Surrogate-model predictions

When the Cd-H pair (Cd_Sn–H_i) in rutile SnO2 in P42/mnm is calculated with ML-HSE (remark: shallow levels aren't counted), the transition level above valence band (+1/0) is 0.51 eV.